Rough figures, taken from calculations and perturbed at random.

Applied to a pair made of an O-site vacancy and a substitutional Ag impurity at the Zn site (VO–AgZn) in wurtzite ZnO (P63mc), approximate PBE0 gives the transition level ε(+/-) measured from the VBM as 2.34 eV.
In the approximate r²SCAN description of a pair made of a substitutional Ti impurity at the Hf site and a substitutional N impurity at the O site (TiHf–NO) in monoclinic HfO2 (P21/c) (remark: the host may rearrange around N_O–Ti_Hf(+5)), the metastable transition level ε(5+/4+) measured from the VBM is 0.66 eV.
The approximate HSE06 value of the binding energy E_b (neutral pair from neutral constituents, energy cost of separating the pair) for a pair made of a substitutional Mg impurity at the Si site and a substitutional Hf impurity at the Si site (MgSi–HfSi) in β-Si3N4 (P63/m) is 0.40 eV.
For the impurity segregation energy (interface minus bulk In0.25Ga0.75N) of interfacial N-site S in the In0.25Ga0.75N/GaN(0001) heterostructure (2.85×10¹⁴ cm⁻²), approximate r²SCAN yields about -0.09 eV.
For a system consisting of CdCl2/MoSe2 bilayer, the approximate r2SCAN+rVV10 with HSE06 band edges electron barrier from MoSe2 into CdCl2 is about 0.3 eV.
Turning to interstitial Ca (Ca_i) diffusion in wurtzite AlN (q = +2), the approximate r²SCAN E_mig within the (0 0 1) plane amounts to about 0.84 eV.
The table lists the approximate HSE06 metastable transition level ε(3+/2+) measured from the VBM for a pair made of an interstitial H atom and a substitutional Sn impurity at the Zn site (H_i–Sn_Zn) in B4 ZnO (remark: Sn_Zn–H_i(+3) is lower with its parts further apart) as 1.90 eV.
The approximate HSE06 prediction for the binding energy E_b (neutral pair from neutral constituents, energy cost of separating the pair) of a pair made of a substitutional Si impurity at the As site and a substitutional Si impurity at the As site (SiAs–SiAs) in zinc-blende GaAs (F-43m) is about -0.21 eV.
Note on a pair made of a substitutional Si impurity at the Hf site and a substitutional N impurity at the O site (SiHf–NO) in Hf1 O4 Zr1 (Pc, modeled as an ordered alloy): metastable transition level ε(2+/+) measured from the VBM with approximate r²SCAN is 1.85 eV.
[approximate r²SCAN] The shift in band alignment of Si0.5Ge0.5 with respect to germanium for tin replacing germanium or silicon at the interface of Si0.5Ge0.5 grown on (001)-oriented germanium (1.55×10¹⁴ cm⁻²) (remark: the alloy is an ordered stand-in) is about 0.02 eV.
With exchange and correlation described by approximate r²SCAN, the relative energy (substituting for Ge in atomic layer 3 of Si0.75Ge0.25, vs. main interface site) for As_Ge or As_Si at the interface between Si and the Si0.75Ge0.25(001) substrate (1.66×10¹⁴ cm⁻²) (remark: the alloy is an ordered stand-in) is about 0.02 eV.
Approximate r²SCAN puts the diffusional activation energy for diffusion of the Mo_Au-V_Au complex in fcc Au at 1.8 eV.
Going by approximate r2SCAN with HSE06 band edges, the barrier height Φ_Bn for the SrSi–InGaAs2(001) interface (remark: this method failed its lab check) should be -0.45 eV.
The approximate HSE06 metastable transition level ε(-/2-) measured down from the CBM for Al on Zr's site next to Y on Zr's site in monoclinic ZrO2 (P21/c) is about 3.5 eV.
The metastable transition level ε(0/-) measured from the VBM for a pair made of an interstitial H atom and a substitutional Ge impurity at the Si site (H_i–Ge_Si) in low quartz (SiO2), according to approximate HSE06, is 4.50 eV.
